NaBa3VO6 (space group R-3c) / ML-r²SCAN / formation enthalpy: -2.8 eV atom⁻¹
Ag3 Al6 Pd4 Pt5 (space group C2/m, no. 12), (11$\bar{2}$) surface plane / ML-r²SCAN / electron work function: 4.8 eV
amorphous Sr58Si22Ge20 oxide / ML-r²SCAN (remark: a learned potential made the glass) / static relative permittivity: 11
InTi/a-SiO$_{2}$ / ML-r²SCAN (remark: a learned potential made the glass) / unrelaxed work of separation: 0.4 J/m^2